# Estimates from a network trained on simulations for known or invented materials (not simulated directly)

| Formula | Space group | Functional | Plasmonic quality factor −ε_1/ε_2 at 633 nm |
|---|---|---|---|
| Sc7Cu8As3Pd3Au3 | P2/m | ML-DFT (r2SCAN) | 0.01 |
| La2Y2Al2SnAu | P1 | ML-DFT (r2SCAN) | 0.06 |
| B4CuAgAl2 | P4/mmm | ML-DFT (r2SCAN) | 0.22 |
| Hf3Zr3PdC2N2 | Imm2 | ML-DFT (r2SCAN) | 0.09 |
| Y2AgGe4Pd | Cmcm | ML-DFT (r2SCAN) | 0.15 |
| Sr-Be-Al-Tl compound Sr3Be24Al3Tl5 | Pmn2_1 | ML-DFT (r2SCAN) | 0.15 |
| Zr-Ti-Ni compound ZrTiNi4 | F-43m | ML-DFT (r2SCAN) | 0.51 |
| Ba6Mg3Zn8Pt3Au10 | I4/mmm | ML-DFT (r2SCAN) | 0.63 |
| Y-Co-Au compound Y2CoAu | Fm-3m | ML-DFT (r2SCAN) | 0.12 |
| Ti6Zn8Ga4Cu6Pd3Rh9 | I4/mmm | ML-DFT (r2SCAN) | 0.04 |
| YIn2Bi | P4/mmm | ML-r²SCAN+rVV10 | 0.70 |
| MnSiTe3 | P-31m | ML-DFT (r2SCAN) | 0.00 |
| Mg-In-Cu-Ni compound Mg12In7Cu5Ni6 | I4/mmm | ML-DFT (r2SCAN) | 0.50 |
| V-Ir-Zn compound V12IrZn3 | Pmmm | ML-DFT (r2SCAN) | 0.23 |
| Zr-V-Mn compound ZrVMn4 | R3m | ML-DFT (r2SCAN) | 0.03 |
| Gd4Tl2O (gadolinium thallium oxide) | P6_3mc | ML-DFT (r2SCAN) | 0.05 |
| Ca7Th3Mg14Sn8Pd28 | R-3m | ML-DFT (r2SCAN) | 0.50 |
| Ba-La-In compound Ba5LaIn4 | C2/m | ML-DFT (r2SCAN) | 0.27 |
| CaRh2Sb5 | P2/m | ML-DFT (r2SCAN) | 0.00 |
| Sr-Pd-Pt compound Sr2PdPt3 | R-3m | ML-DFT (r2SCAN) | 0.33 |
| Mg3PdAg2 | P-3m1 | ML-DFT (r2SCAN) | 1.45 |
| LaPd2Al3 | Cmcm | ML-DFT (r2SCAN) | 0.10 |
| Ba4CuSb2Pd | P-3m1 | ML-r²SCAN+rVV10 | 0.00 |
| Ba-Ga-Pd-Au compound Ba6Ga4PdAu | P-6m2 | ML-DFT (r2SCAN) | 0.19 |
| Au5Sr | Cmmm | ML-DFT (r2SCAN) | 0.80 |
| Ti3PdN (titanium palladium nitride) | Cmcm | ML-DFT (r2SCAN) | 0.15 |
| Y-Ga-Ni compound Y4Ga8Ni5 | Cmcm | ML-DFT (r2SCAN) | 0.16 |
| La-Mg-Ir-Ag compound La2Mg4IrAg | Amm2 | ML-DFT (r2SCAN) | 0.24 |
| Ba7Ga28Ag2Sn18Au | P2/m | ML-DFT (r2SCAN) | 0.13 |
| Mg-Al-Ga compound Mg4Al2Ga3 | C2/m | ML-DFT (r2SCAN) | 0.91 |
| Au-Zn-Mn compound Au7Zn2Mn2 | Imm2 | ML-DFT (r2SCAN) | 0.83 |
| Ni-Ru-Zn-Al compound NiRuZnAl | Pmmm | ML-DFT (r2SCAN) | 0.09 |